Estimated by a model fitted to DFT

P on O's site next to interstitial C in wurtzite ZnO in P63mc was studied in ML-predicted HSE06, where its pair binding energy for P_O⁻¹ + C_i⁺¹ -> (P_O-C_i)⁰ (positive means attraction) equals 1.33 eV.
Within ML-predicted r2SCAN, Zr_i migration in wurtzite BeO in P63mc, No. 186 (doubly positive) is found to have a migration barrier of 1.69 eV.
Within ML-predicted HSE06, a complex of a copper interstitial and a titanium substitutional on zirconium (Cu_i–Ti_Zr) in baddeleyite (ZrO2) (remark: shallow levels aren't counted) is found to have a double donor level (+2/+1) above Ev of 2.37 eV.
A complex of a hydrogen interstitial and an aluminum substitutional on gallium (H_i–Al_Ga) in cubic GaAs was studied in ML-HSE06 (remark: shallow levels aren't counted), where its transition level (+1/−1) above Ev equals 0.83 eV.